{"formula": "LaNbO4", "sg": "P2_1/c, #14", "case": "V_O[0] center, under oxygen-rich conditions", "xc": "ML-DFT (r2SCAN)", "defect formation enthalpy ΔHf [eV]": 5.92}
{"formula": "CsRbHfO3", "sg": "Pnma, #62", "case": "V_O[0] center, under oxygen-rich conditions", "xc": "ML-hybrid DFT (HSE06)", "defect formation enthalpy ΔHf [eV]": 6.10}
{"formula": "B4AlGe3N8", "sg": "P1, #1", "case": "V_N[0] center, under nitrogen-rich conditions", "xc": "ML-DFT (r2SCAN)", "defect formation enthalpy ΔHf [eV]": 4.21}
{"formula": "C20H24CuNb18O8", "sg": "P-1, #2", "case": "V_O[0] center, under oxygen-rich conditions", "xc": "ML-r2SCAN+rVV10", "defect formation enthalpy ΔHf [eV]": 4.44}
{"formula": "Fe23Ru6", "sg": "Fm-3m, #225", "case": "V_Fe[0] center, under iron-rich conditions", "xc": "ML-DFT (r2SCAN)", "defect formation enthalpy ΔHf [eV]": 1.46}
{"formula": "ZnMoS4", "sg": "P2/c, #13", "case": "V_Mo[0] center, under molybdenum-rich conditions", "xc": "ML-DFT (r2SCAN)", "defect formation enthalpy ΔHf [eV]": 4.40}
{"formula": "BiGa2O5", "sg": "P6_3/m, #176", "case": "V_O[0] center, under oxygen-rich conditions", "xc": "ML-r2SCAN+rVV10", "defect formation enthalpy ΔHf [eV]": 1.30}
{"formula": "Cs7K2Ag3P2I6", "sg": "R-3m, #166", "case": "V_I[0] center, under iodine-rich conditions", "xc": "ML-r2SCAN+rVV10", "defect formation enthalpy ΔHf [eV]": 3.77}
{"formula": "Al8C3N4", "sg": "R-3m, #166", "case": "V_C[0] center, under carbon-rich conditions", "xc": "ML-DFT (r2SCAN)", "defect formation enthalpy ΔHf [eV]": 0.24}
{"formula": "Sr3NiPtO6", "sg": "R-3c, #167", "case": "V_Ni[0] center, under nickel-rich conditions", "xc": "ML-r2SCAN+U", "defect formation enthalpy ΔHf [eV]": 2.72}
{"formula": "Al3SiB", "sg": "Pm-3m, #221", "case": "V_Al[0] center, under aluminum-rich conditions", "xc": "ML-DFT (r2SCAN)", "defect formation enthalpy ΔHf [eV]": 0.41}
{"formula": "Ti5Be2B8", "sg": "P2/m", "case": "neutral Be vacancy, Be-rich", "xc": "ML-DFT (r2SCAN)", "defect formation enthalpy ΔHf [eV]": 1.84}
{"formula": "Sr2AlNbO6", "sg": "R3, #146", "case": "V_O[0] center, under oxygen-rich conditions", "xc": "ML-DFT (r2SCAN)", "defect formation enthalpy ΔHf [eV]": 6.51}
{"formula": "Y4CuAg3Si4", "sg": "P6_3/mmc, #194", "case": "V_Cu[0] center, under copper-rich conditions", "xc": "ML-DFT (r2SCAN)", "defect formation enthalpy ΔHf [eV]": 1.45}
{"formula": "Mn2FeGaN", "sg": "C2/m, #12", "case": "V_N[0] center, under nitrogen-rich conditions", "xc": "ML-DFT (r2SCAN)", "defect formation enthalpy ΔHf [eV]": 1.49}
{"formula": "Rb3Ti8O8N4", "sg": "P-3m1", "case": "neutral O vacancy, O-rich", "xc": "ML-DFT (r2SCAN)", "defect formation enthalpy ΔHf [eV]": 5.89}